Estimated by a model fitted to DFT

[ML-predicted HSE06] 4H-CSi (space group P63mc), pair made of Si-site Ge and Si-site Ta: binding energy (positive if they attract) (between neutral defects) = 0.01 eV
[estimated HSE06] zinc-blende ZnS (space group F-43m), Cl on S's site next to Re on Zn's site: binding energy (positive if they attract) (Fermi level at the conduction band's bottom) = 0.92 eV
[surrogate HSE06] wurtzite GaN, pair made of Ga-site Cu and Ga-site Sc: binding energy (positive if they attract) (between neutral defects) = 0.08 eV
[surrogate HSE06] molybdenite (MoS2) (space group P63/mmc), pair made of S-site Cl and Mo-site Sc (remark: shallow levels aren't counted): transition level above valence band (0/-1) = 0.17 eV
[ML-predicted HSE06] WS2 (space group P63/mmc), Mo migration by the interstitial mechanism, bulk 2H, charge +2: migration barrier = 1.26 eV
[estimated r²SCAN] zircon-type O4SiZr, As hopping between interstitial positions, +5 charge state: migration barrier = 1.37 eV
[estimated HSE06] alpha-Al2O3 (space group R-3c), Na on Al's site next to interstitial F (remark: shallow levels aren't counted): transition level above valence band (+1/0) = 0.7 eV
[ML-HSE06] wurtzite ZnO (space group P63mc), C on O's site next to N on O's site: binding energy (positive if they attract) (C_O(0) + N_O(-1) → C_O–N_O(-1)) = 0.46 eV
[surrogate HSE06] cubic In2O3, pair made of In-site Ge and In-site P: binding energy (positive if they attract) (Fermi level at the host's own trapped hole's level) = -0.09 eV
[ML-r²SCAN] rutile O2Ti, vanadium hopping between interstitial positions, +3 charge state: migration barrier = 1 eV
[estimated r²SCAN] zinc-blende TeZn, diffusion of Te-site Se via Te vacancies, neutral: migration barrier = 2.03 eV
[estimated HSE06] monoclinic ZrO2 (space group P21/c), Ca on Zr's site next to Sn on Zr's site: binding energy (positive if they attract) (Fermi level at the host's own trapped hole's level) = 0.25 eV
[estimated HSE06] monoclinic HfO2 (space group P21/c), interstitial Cu next to interstitial Cu (remark: shallow levels aren't counted): transition level above valence band (0/-2) = 5.13 eV
[ML-predicted r²SCAN] fluorite-type CoSi2, diffusion of Si-site Ta via Si vacancies: migration barrier = 2.26 eV
[ML-HSE06] HfZrO4 (space group Pc), vacancy of Hf next to interstitial Be, an ordered alloy (remark: shallow levels aren't counted): transition level above valence band (+2/+1) = 1.11 eV
[ML-HSE06] w-AlN, pair made of Al-site B and a Cl interstitial: binding energy (positive if they attract) (B_Al(0) + Cl_i(-1) → B_Al–Cl_i(-1)) = 1.1 eV
[ML-HSE06] orthorhombic N2OSi2 (space group Cmc21), pair made of O-site I and the Si vacancy (remark: shallow levels aren't counted): transition level above valence band (0/-1) = 3.04 eV
[estimated HSE06] tetragonal OSn, pair made of Sn-site Mn and Sn-site Si: binding energy (positive if they attract) (Mn_Sn(0) + Si_Sn(0) → Mn_Sn–Si_Sn(0)) = 0.1 eV
[ML-HSE06] bixbyite O3Sc2, Mn hopping between interstitial positions, +2 charge state: migration barrier = 1.14 eV
[ML-HSE06] 2H-WSe2 (space group P63/mmc), C on Se's site next to K on W's site: binding energy (positive if they attract) (Fermi level at the conduction band's bottom) = -0.28 eV
[ML-HSE06] B1 MgO, pair made of Mg-site Nb and a Na interstitial: binding energy (positive if they attract) (Nb_Mg(+1) + Na_i(+1) → Nb_Mg–Na_i(+2)) = -0.27 eV
[ML-predicted HSE06] diamond (C), pair made of Si on a lattice site and Sn on a lattice site (remark: shallow levels aren't counted): transition level above valence band (+1/0) = 1.18 eV
[ML-estimated HSE06] β-Ga2O3 (space group C2/m), pair made of Ga-site Hf and Ga-site Y: binding energy (positive if they attract) (Hf_Ga(+1) + Y_Ga(0) → Hf_Ga–Y_Ga(+1)) = 0.07 eV
[surrogate HSE06] hexagonal La2O3 (space group P-3m1), interstitial C next to interstitial C (remark: shallow levels aren't counted): transition level above valence band (0/-2) = 3.82 eV
[estimated HSE06] cubic AsB (space group F-43m), pair made of B-site Sb and a Na interstitial: binding energy (positive if they attract) (Fermi level at the conduction band's bottom) = 0.46 eV
[estimated HSE06] h-BN (space group P63/mmc), interstitial F next to interstitial K: binding energy (positive if they attract) (F_i(+1) + K_i(+1) → F_i–K_i(+2)) = -0.51 eV
[surrogate HSE06] zinc-blende CdTe, diffusion of Te-site O via Te vacancies, +2 charge state: migration barrier = 1.45 eV
[surrogate HSE06] tetragonal O3SrTi (space group I4/mcm), pair made of Sr-site Fe and a Cl interstitial (remark: shallow levels aren't counted): transition level above valence band (+3/+2) = 0.39 eV
[surrogate HSE06] beta-N4Si3 (space group P63/m), pair made of N-site O and Si-site Y: binding energy (positive if they attract) (O_N(+1) + Y_Si(-1) → O_N–Y_Si(0)) = 1.9 eV
[estimated HSE06] zinc-blende Si0.5Ge0.5, pair made of Si-site Mn and a K interstitial, ordered alloy: binding energy (positive if they attract) (Mn_Si(-1) + K_i(+1) → Mn_Si–K_i(0)) = 0.66 eV
[surrogate r²SCAN] Ag (space group Fm-3m), F migration by the interstitial mechanism, fcc: migration barrier = 0.32 eV
[ML-predicted HSE06] diamond-cubic Ge, pair made of I on a lattice site and Si on a lattice site: binding energy (positive if they attract) (between neutral defects) = 0.16 eV